Output of a DFT surrogate for materials that may not exist (not simulated directly)

When Rh(111)/Li₂O(111) (antifluorite structure) is calculated with ML-r2SCAN+rVV10 with HSE06 band edges, the electron barrier is 5.1 eV.

We ran ML-r²SCAN on tetragonal intermetallic Ti₄Al₃InGa₂ in I-4m2, #119 and found that its plasma frequency is 2.7 eV.